# Approximate values from a learned model for real and hypothetical materials (not simulated directly)

We ran ML-r2SCAN with HSE06's shift on amorphous Ti73Zr21B6 oxynitride with 30% N (remark: a learned potential made the glass; this method failed a lab check) and found that its predicted E_Tauc is 3.2 eV.

We ran ML-r2SCAN with HSE06's shift on amorphous Hf34La25Y25Cr16 oxide (remark: a learned potential made the glass; this method failed a lab check) and found that its predicted E_Tauc is 4.1 eV.

We ran ML-r2SCAN with HSE06's shift on amorphous Al53Y47 oxynitride with 25% N (remark: a learned potential made the glass; this method failed a lab check) and found that its predicted E_Tauc is 4.2 eV.

We ran ML-r2SCAN with HSE06's shift on amorphous W₂₀.₉Si₃.₂Al₂.₇O₇₃.₂ (remark: a learned potential made the glass; this method failed a lab check) and found that its predicted E_Tauc is 4.1 eV.

We ran ML-r2SCAN with HSE06's shift on amorphous germanium-selenium-sulfur (26 at.% Ge, 48 at.% Se and 26 at.% S) (remark: a learned potential made the glass; this method failed a lab check) and found that its predicted E_Tauc is 1.9 eV.

We ran ML-r2SCAN with HSE06's shift on amorphous indium-germanium-tellurium-sulfur (8 at.% In, 18 at.% Ge, 8 at.% Te and 66 at.% S) (remark: a learned potential made the glass; this method failed a lab check) and found that its predicted E_Tauc is 1.9 eV.

When amorphous Ta₁₉.₄Bi₁₂.₉O₆₇.₇ is calculated with ML-r2SCAN with HSE06's shift (remark: a learned potential made the glass; this method failed a lab check), the predicted E_Tauc is 4.1 eV.

We ran ML-r2SCAN with HSE06's shift on amorphous Zr84Sb16 oxide (remark: a learned potential made the glass; this method failed a lab check) and found that its predicted E_Tauc is 4.6 eV.

When amorphous Ti₂₇.₈Zn₈.₃O₆₃.₉ is calculated with ML-r2SCAN with HSE06's shift (remark: a learned potential made the glass; this method failed a lab check), the predicted E_Tauc is 4.0 eV.

We ran ML-r2SCAN with HSE06's shift on amorphous Zr86W8Bi6 oxide (remark: a learned potential made the glass; this method failed a lab check) and found that its predicted E_Tauc is 4.3 eV.

We ran ML-r2SCAN with HSE06's shift on amorphous (Al₀.₇₉B₀.₁₆Ga₀.₀₅)₂O₃ (remark: a learned potential made the glass; this method failed a lab check) and found that its predicted E_Tauc is 5.5 eV.

When amorphous gallium-selenium (5 at.% Ga and 95 at.% Se) is calculated with ML-r2SCAN with HSE06's shift (remark: a learned potential made the glass; this method failed a lab check), the predicted E_Tauc is 1.4 eV.

When amorphous Hf₂₀.₉Lu₇.₅Zr₄.₁Ta₁.₇O₆₅.₇ is calculated with ML-r2SCAN with HSE06's shift (remark: a learned potential made the glass; this method failed a lab check), the predicted E_Tauc is 5.2 eV.

When amorphous In₂₆.₉Sr₅.₇W₅.₃O₆₂ is calculated with ML-r2SCAN with HSE06's shift (remark: a learned potential made the glass; this method failed a lab check), the predicted E_Tauc is 3.2 eV.

We ran ML-r2SCAN with HSE06's shift on amorphous Hf₁₅.₁Si₁₀.₃P₆.₈O₆₇.₈ (remark: a learned potential made the glass; this method failed a lab check) and found that its predicted E_Tauc is 6.1 eV.

We ran ML-r2SCAN with HSE06's shift on amorphous iron-germanium-sulfur (25 at.% Fe, 45 at.% Ge and 30 at.% S) (remark: a learned potential made the glass; this method failed a lab check) and found that its predicted E_Tauc is 1.3 eV.